Estimates, from a fitted model

Table. ML-estimated bulk modulus [GPa].
FeZnAs | 97
Sc0.5Zr0.18F3.82 | 16.0
PrBiO3 | 87
Na5InS4 | 29.3
NiIrFe3 | 163
SrSmW2O8 | 110
TeAsO | 28.7
Mo4H8N2S13 | 18.3
ScB2Pd | 187
Fe0.85Mn0.15 | 139
SrMnAsBr | 36.3
Mg0.37Fe0.63O | 156
H2InC | 23.6
Sr1.01Sn1.01Fe0.005Mg0.005Si0.98O5 | 113
Ni2B3 | 244
BiIn3O6 | 148